Properties predicted by machine learning for known or invented materials

1. a-TaScO4/single-layer WSe2 gate stack: ML-r²SCAN with hybrid band edges (remark: a learned potential made the glass; this method failed a lab check) CBO (TaScO4 relative to WSe2) 0.98 eV
2. ZnMn3(P2O7)2 in C2/m, monoclinic: ML-r²SCAN+U m_e* 0.50 m_e
3. rhombohedral NdAl3(BO3)4, Ti_{B} defect: ML-PBE0 (remark: further charges may be stable; 4f levels left out) E(+/0) - E_VBM 4.10 eV
4. Sr3AcNbAl2O10 in P2_1/c, monoclinic: ML-r²SCAN ε(0) 27.9
5. CsRbK2OCl2 in I4mm: ML-r²SCAN+rVV10 estimated electronic band gap 1.43 eV
6. amorphous Mg–Al–Sc–O (32 at.% Mg, 12.1 at.% Al, 2.3 at.% Sc and 53.6 at.% O): ML-HSE (remark: a learned potential made the glass) estimated electronic band gap taking tail states into account 4.56 eV
7. β-AlGaO3/β-Ga2O3 interface on a (001) β-In0.5Ga1.5O3 substrate: an ML model of a dielectric-dependent hybrid+SOC (remark: this method failed a lab check) valence band offset E_v(β-AlGaO3) − E_v(β-Ga2O3) -0.09 eV
8. amorphous Hf–Zn–Zr–La–O (17.7 at.% Hf, 8.1 at.% Zn, 6.3 at.% Zr, 4.8 at.% La and 63.2 at.% O): ML-r²SCAN (remark: a learned potential made the glass) low-frequency dielectric constant 20.4
9. CoV in C2/m: ML-r²SCAN ħω_p 2.92 eV
10. (013) Ni4Sb3MoP4 surface in Pm, monoclinic: ML-r²SCAN adsorption energy of OH calculated with the r²SCAN functional -0.41 eV
11. ordered In0.25Ga0.75AgSn in P1, triclinic: ML-r²SCAN incompressibility 63 GPa
12. film of CuBr(100) (F-43m) on SnSe(010) (Cmcm): ML-r²SCAN+rVV10 (remark: this method failed a lab check) work of separation 0.48 J m-2